Au4CuMg5 (P4/mmm, tetragonal) was studied in ML-DFT (r2SCAN), where its figure of merit ρ_0λ equals 9.6 ×10⁻¹⁶ Ω m².
Within ML-DFT (r2SCAN), CoMn3Ta2 (P63/mmc, hexagonal) is found to have a figure of merit ρ_0λ of 20.9 ×10⁻¹⁶ Ω m².
Mg8SrZr3 (P3m1, trigonal) was studied in ML-DFT (r2SCAN), where its figure of merit ρ_0λ equals 29.1 ×10⁻¹⁶ Ω m².
Within ML-DFT (r2SCAN), ZnY5Si2 (I4/mcm, tetragonal) is found to have a figure of merit ρ_0λ of 37.5 ×10⁻¹⁶ Ω m².
MnZnFe8Sn2W4 (Pmma) was studied in ML-DFT (r2SCAN), where its figure of merit ρ_0λ equals 21.9 ×10⁻¹⁶ Ω m².
Y3GeSi3 (C2/m, monoclinic) was studied in ML-DFT (r2SCAN), where its figure of merit ρ_0λ equals 26.3 ×10⁻¹⁶ Ω m².
Within ML-DFT (r2SCAN), Rh2Y3Ge (Cmc21, orthorhombic) is found to have a figure of merit ρ_0λ of 29.3 ×10⁻¹⁶ Ω m².
Within ML-DFT (r2SCAN), Sn2Ti2Sc4C (Pm, monoclinic) is found to have a figure of merit ρ_0λ of 48.0 ×10⁻¹⁶ Ω m².
Within ML-DFT (r2SCAN), Ag3Fe (Pmm2) is found to have a figure of merit ρ_0λ of 11.8 ×10⁻¹⁶ Ω m².
Within ML-DFT (r2SCAN), Ni3SrS2O2 (Pnnm, orthorhombic) is found to have a figure of merit ρ_0λ of 44.3 ×10⁻¹⁶ Ω m².
Within ML-DFT (r2SCAN), Pt3Pd2Ir5Bi20Sc10 (P3m1, trigonal) is found to have a figure of merit ρ_0λ of 32.3 ×10⁻¹⁶ Ω m².
RhNi3Re2Cu6O18 (Pmma, orthorhombic) was studied in ML-r²SCAN+U, where its figure of merit ρ_0λ equals 142 ×10⁻¹⁶ Ω m².